Wherever a method is named below, the value is a machine-learned estimate of what it would give, not a calculation or measurement. Some random noise has been added.

Applied to the defect in diamond cubic Si (Fd-3m) made by adding a single B interstitial to the ZnV cluster (remark: all defects neutral), ML-HSE06 gives the incremental interstitial binding energy as 6.0 eV.
Note that the ML-HSE06 pairing energy (neutral pair from neutral constituents, positive means attraction) for Mo on Si's site next to interstitial Pt in diamond cubic Si (Fd-3m) is 1.7 eV.
The ML-HSE06 functional places the full dissociation energy (cost of separating the cluster into a vacancy and individual dopants, all neutral) for a monovacancy with one P and two Al substituted in its first shell in Si at 4.1 eV.
For one Zr atom in an interstitial position held at a single BV defect in α-germanium (remark: all defects neutral), the interstitial-to-cluster binding energy expected from ML-HSE06 is 3.8 eV.
Within the ML-HSE06 approximation, the cumulative binding energy for a cluster of one As and three Sn substituted next to a vacancy in diamond-cubic Ge (Fd-3m) (remark: all defects neutral) takes the value about 3.12 eV.
Going by ML-HSE06, the binding energy (positive if they attract) (between neutral defects) for Cl on Ge's site next to interstitial Cr in diamond-cubic Ge (Fd-3m) should be 1.9 eV.
Question: For the (Pd_Si + N_i) complex in zinc blende Si0.5Ge0.5 (an ordered alloy), what is the pair binding energy for neutral pair from neutral constituents (energy cost of separating the pair) in ML-HSE06? Answer: 1.1 eV.
